Machine-learning estimates, not calculations

We ran surrogate r2SCAN+rVV10 on BeTe(110) [F-43m] on top of LaP(100) [Fm-3m] and found that its interfacial work of separation is 0.5 J m-2.
We ran surrogate r2SCAN+rVV10 on CoSn2(100) [I4/mcm] on top of TbMg(100) [Pm-3m] and found that its interfacial work of separation is 2.6 J m-2.
When Im-3m Mo(110) on Immm K2PtS2(001) is calculated with surrogate r2SCAN+rVV10 (remark: this method failed a lab check: work of separation), the interfacial work of separation is 0.4 J m-2.
We ran surrogate r2SCAN+rVV10 on Pt2Ge3(201) [Pnma] on top of Sr3GeO(010) [Pnma] (remark: this method failed a lab check: work of separation) and found that its interfacial work of separation is 1.5 J m-2.
We ran surrogate r2SCAN+rVV10 on Fd-3m YPt2(110) on P42/mnm MoO2(101) and found that its interfacial work of separation is 2.5 J m-2.
When Re(10-10) [P63/mmc] on top of BaO2(001) [I4/mmm] is calculated with surrogate r2SCAN+rVV10 (remark: this method failed a lab check: work of separation), the interfacial work of separation is 3.5 J m-2.
We ran surrogate r2SCAN+rVV10 on CuS(0001) [P63/mmc] on top of Si2N2O(010) [Cmc21] (remark: this method failed a lab check: work of separation) and found that its interfacial work of separation is 1 J m-2.
We ran surrogate r2SCAN+rVV10 on ZrGe(001) [Pnma] on top of Nb3Se4(10-10) [P63/m] and found that its interfacial work of separation is 1.5 J m-2.
When FePd(101) [P4/mmm] on top of Co2FeAl(111) [Fm-3m] is calculated with surrogate r2SCAN+rVV10, the interfacial work of separation is 3.9 J m-2.